Sr3Al2P4 [C2/c]
functional: ML-r2SCAN meta-GGA
max. polar LO freq.: 438 1/cm

InTa4Se8 [R3m]
functional: ML-r²SCAN+rVV10
total magnetic moment per atom: 0.044 μ_B/atom

LaSi3As5 [No. 160]
functional: ML-r²SCAN+rVV10
reflectivity at 450 nm: 44.1 %

Al2ZnGe10N16 [No. 2], temperature: 300 K
functional: ML-r2SCAN meta-GGA
lattice thermal conductivity (kL): 49 W/m·K

Mg3Zn9Se4S4O4 [Pmc21]
functional: ML-r²SCAN+rVV10
CB1–CB2 separation: 0.83 eV

Sr4Pd4Pt5 [No. 87]
functional: ML-r2SCAN meta-GGA
N(EF): 0.419 per eV per atom

Co2Ir4InSn [No. 123]
functional: ML-r2SCAN meta-GGA
Pugh's ductility index (B/G): 2.49

LaIr4Sn [No. 191]
functional: ML-r2SCAN meta-GGA
lightness (L*): 82.2